Estimates, from a fitted model

Columns: ML-estimated band gap [electron volts]; ML-estimated high-frequency dielectric constant; ML-estimated thermal conductivity [W/(m K)]; ML-estimated highest phonon frequency [wavenumbers]; ML-estimated volume per atom [Å³]
Ba₂SiS₂O₂ 4.51, 3.96, 1.36, 862, 21.2
LaCs4Sb3Se7 1.64, 6.0, 0.385, 231, 36.4
Ge0.23SeSn0.77 0.91, 15.8, 0.87, 201, 26.0
Ba₃Er₂(SbO₄)₄ 3.68, 3.72, 1.84, 798, 14.19
Ba₀.₉₅Cd₀.₀₅Te₀.₄₅Se₀.₃₅S₀.₂ 2.89, 5.2, 1.48, 194, 36.9
TlInSb₂S₆ 1.76, 8.3, 0.69, 345, 24.8
P-3m1 SnSe0.4S1.6 1.90, 7.3, 3.58, 331, 23.4
Sr2TaSnRhO7 1.96, 4.50, 2.01, 811, 13.06